Properties predicted by machine learning for real and hypothetical materials (not calculations):

crystal, symmetry, functional, remark, result
Zr17GeB16N8, "P-31m, no. 162", ML-r2SCAN, -, shear modulus 178 GPa
amorphous Ge34Ga9S57, -, ML-r²SCAN+D3, a learned potential made the glass, formation energy -0.33 eV/atom